Machine-learning estimates, not calculations

When a Ba3TiS5(001) (I4/mcm)/BaZrO3(100) (Pm-3m) stack is calculated with estimated r2SCAN+rVV10, the work of separation is 0.95 J/m^2.